# Values estimated by a neural network for known or invented materials (not simulated directly)

| Compound | Method | Interfacial energy [J m-2] |
|---|---|---|
| Zr5Si3 on H-terminated diamond(110) | ML-r2SCAN meta-GGA | 1.02 |
| NbIr3 contact to 4H-SiC(000-1) | ML-r2SCAN meta-GGA | 1.34 |